Estimated by a model fitted to DFT

- SnO2 (space group P42/mnm), I migration by the interstitial mechanism, rutile, charge +1: estimated hybrid DFT (HSE06) migration barrier 0.63 eV
- bulk 2H-tungsten diselenide (space group P6_3/mmc), interstitial Pt diffusion, net charge 0: estimated hybrid DFT (HSE06) migration barrier 1.25 eV
- zinc-blende silicon carbide, Sn(Si)-Va(C) pair: estimated hybrid DFT (HSE06) (remark: shallow levels aren't counted) transition level below conduction band (+2/+1) 0.72 eV
- monoclinic zirconia (space group P2_1/c), N(O)-Va(Zr) pair: ML-estimated hybrid DFT (HSE06) (remark: shallow levels aren't counted) transition level above valence band (+4/+3) 0.42 eV
- ZnO (zinc oxide), O-vacancy-assisted migration of O-site Br, triply positive: surrogate DFT (r2SCAN) migration barrier 1.66 eV
- monoclinic hafnium oxide (space group P2_1/c), interstitial C diffusion, doubly positive: surrogate DFT (r2SCAN) migration barrier 1.7 eV
- argutite (germanium dioxide), Cu(Ge)-Li(i) pair: ML-predicted hybrid DFT (HSE06) binding energy (positive if they attract) (Cu_Ge(-3) + Li_i(+1) → Cu_Ge–Li_i(-2)) 1.95 eV
- Ge (germanium), Y(Ge)-N(i) pair: ML-estimated hybrid DFT (HSE06) binding energy (positive if they attract) (Fermi level at mid-gap) 0.89 eV
- 2H-molybdenum disulfide, C(S)-Sc(Mo) pair: surrogate hybrid DFT (HSE06) binding energy (positive if they attract) (C_S(0) + Sc_Mo(-1) → C_S–Sc_Mo(-1)) 0.49 eV
- GaN (gallium nitride), Ta(Ga)-H(i) pair: ML-estimated hybrid DFT (HSE06) binding energy (positive if they attract) (between neutral defects) 1.93 eV
- NiSi2 (space group Fm-3m), Ge migration by the vacancy mechanism, fluorite-type, on Si's site, paired with a vacancy of Si: ML-predicted DFT (r2SCAN) migration barrier 1.78 eV
- zinc-blende ZnS (space group F-43m), interstitial Si diffusion, net charge +4: ML-predicted hybrid DFT (HSE06) migration barrier 2.19 eV
- HfSiO4 (space group I41/amd), Ge on Si's site next to Y on Si's site: ML-hybrid DFT (HSE06) binding energy (positive if they attract) (Ge_Si(0) + Y_Si(+2) → Ge_Si–Y_Si(+2)) 0.14 eV
- beta-Si3N4 (space group P63/m), Al on Si's site next to O on N's site: ML-hybrid DFT (HSE06) binding energy (positive if they attract) (Al_Si(-1) + O_N(-1) → Al_Si–O_N(-2)) -0.38 eV
- AlN (aluminum nitride), As(N)-Ge(Al) pair: estimated hybrid DFT (HSE06) binding energy (positive if they attract) (As_N(0) + Ge_Al(-1) → As_N–Ge_Al(-1)) 0.9 eV
- β-Ga2O3 (space group C2/m), N on O's site next to Sn on Ga's site: surrogate hybrid DFT (HSE06) binding energy (positive if they attract) (N_O(+4) + Sn_Ga(+1) → N_O–Sn_Ga(+5)) -2.04 eV